ML estimates (not first-principles results).

Task: estimate the ML-r2SCAN+rVV10 result for In4Te3S (space group P63mc).
Answer: estimated minimum vertical gap between the valence and conduction bands 0.63 eV